Estimates for ideal, clean interfaces

cubic K2S(110) on hexagonal LaSeF(0001)
functional: estimated r2SCAN+rVV10
work of separation: 0.9 J/m²

Pm-3m SrMg(100) on Fm-3m LiI(100)
functional: estimated r2SCAN+rVV10
remark: this method failed a lab check: work of separation
work of separation: 0.46 J/m²

orthorhombic RuB2(110) on cubic Ta(110)
functional: estimated r2SCAN+rVV10
work of separation: 5.44 J/m²

hexagonal K3Bi(10-10) on hexagonal MoS2(0001)
functional: estimated r2SCAN+rVV10
work of separation: 0.35 J/m²